Rough figures, taken from calculations and perturbed at random.

Approximate r2SCAN meta-GGA predicts the free energy of segregation to grain boundaries for potassium in platinum at 800 K to be about -1.2 eV.
Result for tetragonal copper cadmium germanium selenide (001)/cubic cadmium sulfide (100), approximate r2SCAN+rVV10 with HSE06 band edges level, conduction offset (film less substrate): -0.79 eV.
We report the approximate r2SCAN meta-GGA lowest energy found relative to the nearest pair (charge -4, 4.05 Å apart) for the complex formed by a substitutional carbon impurity at the oxygen site and a substitutional calcium impurity at the zirconium site in m-zirconia as -0.81 eV.
For the energy relative to the main interface site (in place of Ga, in the fourth atomic layer of GaAs) for germanium sitting on gallium or indium sites where the In<sub>0.5</sub>Ga<sub>0.5</sub>P layer meets the underlying GaAs(001) (1.56 × 10¹⁴ atoms per square centimeter), the approximate HSE06 hybrid DFT value is about 0.0 eV.
[approximate HSE06 hybrid DFT] The binding energy (positive if they attract) (between neutral defects) for the complex formed by a substitutional gallium dopant and a substitutional phosphorus dopant in silicon is about 1.69 eV.
With the approximate r2SCAN meta-GGA functional, the energy relative to the main interface site (in place of Ge, in the second atomic layer of Si0.75Ge0.25) for Bi in place of Ge or Si at the interface of Si on Si0.75Ge0.25(001) (1.66×10¹⁴ per cm²) (remark: the alloy is an ordered stand-in) works out to about 0.02 eV.
Using approximate r2SCAN with HSE06 band edges, we find that the hole barrier for TaSi2 on Si(110), with segregated Se (remark: this method failed its lab check) is -0.06 eV.
The migration barrier (along [0 0 1]) for antimony hopping between interstitial positions in trigonal silica (P3<sub>2</sub>21, #154, α-quartz, q=-1) (remark: r2SCAN's barrier changed by +0.34 eV from the smaller supercell to the larger, so it may not be converged in the cell's size; The lowest form's or the saddle's largest moves, in the smaller cell and then in HSE06, add up to over 0.8 Å, so HSE06's value is less sure), according to approximate r2SCAN meta-GGA, is 1.2 eV.
Note on carbon sitting on arsenic or phosphorus sites where the In<sub>0.5</sub>Ga<sub>0.5</sub>As layer meets the underlying InP(001) (1.43 × 10¹⁴ atoms per square centimeter): energy relative to the main interface site (in place of As, in the interior of In0.5Ga0.5As) with approximate HSE06 hybrid DFT is -0.08 eV.
As for the complex formed by a substitutional oxygen impurity at the nitrogen site and oxygen in an interstitial position in beta-silicon nitride (P6<sub>3</sub>/m, #176), the metastable transition level below conduction band (-2/-3) with approximate HSE06 hybrid DFT comes out at about 1.02 eV.
Property: top of the highest hop in which the guest moves; system: indium-vacancy-assisted migration of indium-site hafnium in cubic indium oxide (Ia-3, #206, bixbyite, q=-2); approximate HSE06 hybrid DFT value: 3.24 eV.
The approximate r2SCAN meta-GGA data give the conduction band offset (Si0.75Ge0.25 less Si) for the Si<sub>0.75</sub>Ge<sub>0.25</sub>-on-Si(110) heterojunction (remark: the alloy is an ordered stand-in) as about -0.12 eV.
